Rough figures, taken from calculations and perturbed at random

Crystal & Symmetry & Case & Functional & Result \\
\hline
SiC & P6$_{3}$mc, hexagonal & migration of the Hf interstitial, 4H, q = +4 & approximate r2SCAN & migration barrier (within the (0 0 1) plane) 2.22 eV \\
hexagonal La2O3 & P-3m1 & Al on La's site next to Si on La's site & approximate HSE06 & binding energy (positive if they attract) (Al_La(+1) + Si_La(+1) → Al_La–Si_La(+2)) -0.05 eV \\